Values estimated by a neural network for materials that may not exist:

compound	symmetry	case	method	surface energy γ [J/m²]
hexagonal TmHS	P-6m2, No. 187	(10-11) slab	ML-r²SCAN+rVV10	1.41
LaHfCu	P4/nmm	(001) surface	ML-r2SCAN meta-GGA	0.71
tetragonal Ni5Ir10Au3	P4/mmm, No. 123	(3 1 0) slab	ML-r2SCAN meta-GGA	2.02
orthorhombic Ti6PtW9C12O	Imma, No. 74	(1 0 1) slab	ML-r2SCAN meta-GGA	2.26
orthorhombic Ca3Pt2Ga2	Pbcm, No. 57	(1 3 0) slab	ML-r2SCAN meta-GGA	0.95
orthorhombic Nb5P3	Pnma, No. 62	(2 1 0) slab	ML-r2SCAN meta-GGA	1.87
monoclinic Ca2PaH9N6	P21/c, No. 14	(1 0 0) slab	ML-r2SCAN meta-GGA	0.26
tetragonal Mg3NbPt12	P4/mmm, No. 123	(0 0 1) slab	ML-r2SCAN meta-GGA	1.92
orthorhombic Sr2Pt2Al	Ibam, No. 72	(0 1 0) slab	ML-r2SCAN meta-GGA	0.59
tetragonal Mn2CuMg	P4/mmm, No. 123	(1 0 1) slab	ML-r2SCAN meta-GGA	1.45
cubic MgSc3Ta3Ir8	Fm-3m, No. 225	(3 3 1) slab	ML-r2SCAN meta-GGA	1.96
BaRu4P12	Im-3	(321) surface	ML-r2SCAN meta-GGA	1.32